Machine-learning estimates, not calculations

P42/mnm MoO2(001) on I-4 Zr3Te(100); ML-r2SCAN+rVV10; interface separation energy 2.93 J m⁻²
rhombohedral Y6WO12(10-11) with a hexagonal Ti(0001) overlayer; ML-r2SCAN+rVV10 (remark: this method failed a lab check: work of separation); interface separation energy 3.46 J m⁻²
R-3m PdCoO2(0001) on Pbam Ca2SnO4(010); ML-r2SCAN+rVV10 (remark: this method failed a lab check: work of separation); interface separation energy 2.46 J m⁻²
rhombohedral LaAlO3(01-12) with a cubic KMgH3(100) overlayer; ML-r2SCAN+rVV10; interface separation energy 2.68 J m⁻²
tetragonal Bi2OS2(001) with a hexagonal Nb2GaC(0001) overlayer; ML-r2SCAN+rVV10 (remark: this method failed a lab check: work of separation); interface separation energy 3.23 J m⁻²
monoclinic In2Ge2O7(110) with a hexagonal Co(0001) overlayer; ML-r2SCAN+rVV10 (remark: this method failed a lab check: work of separation); interface separation energy 1.58 J m⁻²
cubic BeS(100) with a hexagonal NbSi2(10-10) overlayer; ML-r2SCAN+rVV10 (remark: this method failed a lab check: work of separation); interface separation energy 1.75 J m⁻²
cubic NbRuSb(100) with a cubic Ni(110) overlayer; ML-r2SCAN+rVV10 (remark: this method failed a lab check: work of separation); interface separation energy 3.06 J m⁻²